Formula  Space group  Theory  Remark  Result
RuAl(110) on V2C(110) (ζ-Fe2N structure)  -  ML-r²SCAN+rVV10  this method failed a lab check  W_sep 4.29 J/m²
YAu4Pt  Pmma  ML-r2SCAN  -  Drude plasma frequency 4.48 eV
Lu5Si3/6H-SiC(000-1) contact  -  ML-r²SCAN with HSE06 band edges  this method failed a lab check  n-type barrier height 1.06 eV
(013)-oriented Co4Ga3 surface  Pnma  ML-RPBE  -  RPBE-calculated adsorption energy E_ads for OH -0.15 eV